Estimates, from a fitted model

Columns: ML-estimated transverse sound velocity v_T [km/s]; ML-estimated heat conductivity [W/(cm K)]
Rb$_{4}$NaEr$_{6}$Ag$_{9}$S$_{16}$ | 2.07, 0.0078
Zr$_{0.61}$Ti$_{0.39}$ | 2.39, 0.166
SrFeSi | 2.71, 0.0467
AgAl0.58In0.42Te2 | 1.65, 0.0090
BaBiSeO | 1.81, 0.0102
FeRh$_{5}$Sb$_{3}$ | 2.34, 0.091
BaLiAs | 2.41, 0.0204
Sr$_{3}$CaBi$_{2}$O$_{9}$ | 2.89, 0.0195
Sr$_{3}$H$_{4}$O$_{5}$ | 2.54, 0.059
Er0.23Ho0.77 | 1.80, 0.091
LuNi$_{0.93}$Co$_{0.07}$Sb | 2.58, 0.0333
Ga$_{4}$N | 2.87, 0.144
Mn$_{1.071}$Ag$_{0.02}$Hg$_{0.0001}$Zn$_{0.0089}$Te | 1.86, 0.0207
Eu$_{0.99}$Ce$_{0.01}$ | 1.21, 0.0197
Yb2VGa8 | 2.47, 0.169
Zr$_{0.67}$Sc$_{0.33}$ | 2.52, 0.159
Er3AlSi | 2.75, 0.0171